K(110) on LiNbO3(11−20) (lithium niobate structure) by ML-r2SCAN+rVV10 (remark: this method failed a lab check) => contact angle 0 degrees
Cs2Ca3F8 (space group C2/m) by ML-r2SCAN => r2SCAN gap without the coupling 6.80 eV
BaB2Se6(001) (Cmce)/TaP(001) (I41md) stack, fit 3 by ML-r2SCAN+rVV10 => shortest distance across 2.51 Å
O-terminated diamond(110) covered by TiSb by ML-r2SCAN with HSE06 band edges (remark: this method failed a lab check) => hole barrier 2.34 eV